O3PtSi3 (Pnma), neutral Pt vacancy, platinum-rich environment | ML-r2SCAN meta-GGA | E_form 4.01 eV
Ru2MgO6 (P-31m), neutral Mg vacancy, magnesium-rich environment | ML-r2SCAN meta-GGA | E_form 8.09 eV
SrNb8O14 (Pbam), neutral Sr vacancy, Sr-rich | ML-r2SCAN meta-GGA | E_form 5.46 eV
Sc3HoSe (Cmcm), neutral Ho vacancy, holmium-rich environment | ML-r²SCAN+rVV10 | E_form 2.24 eV
Ru2IrSr3O9 (C2/m), neutral O vacancy, oxygen-rich environment | ML-r2SCAN meta-GGA | E_form 3.38 eV
Ir12U5Pr15 (Cm), neutral Ir vacancy, iridium-rich environment | ML-r2SCAN meta-GGA | E_form 1.88 eV
GaMgC (P4/nmm), neutral C vacancy, carbon-rich environment | ML-r2SCAN meta-GGA | E_form 0.26 eV
ZnCdCa30O32 (P4/mmm), neutral Zn vacancy, zinc-rich environment | ML-r2SCAN meta-GGA | E_form 4.63 eV
Pd2Ni12P7 (R-3m), neutral Ni vacancy, Ni-rich | ML-r2SCAN meta-GGA | E_form 0.56 eV
Al7AgSr2 (P-4m2), neutral Sr vacancy, strontium-rich environment | ML-r2SCAN meta-GGA | E_form 3.06 eV
Ga2V4N (I4_1/amd), neutral N vacancy, nitrogen-rich environment | ML-r2SCAN meta-GGA | E_form 3.29 eV
Tb2MgIr2 (C2/c), neutral Tb vacancy, Tb-rich | ML-r2SCAN meta-GGA | E_form 3.56 eV
CdCu4Ge2S7 (Cc), neutral Cd vacancy, cadmium-rich environment | ML-r2SCAN meta-GGA | E_form 1.66 eV
ordered Cd0.75Mg0.25Te (P-43m), neutral Cd vacancy, cadmium-rich environment | ML-r²SCAN+rVV10 | E_form 3.05 eV
Hf3FeB6Rh (P-42_1m), neutral Hf vacancy, hafnium-rich environment | ML-r2SCAN meta-GGA | E_form 4.58 eV
PaCl4 (I41/amd), neutral Cl vacancy, Cl-rich | ML-r²SCAN+rVV10 | E_form 3.57 eV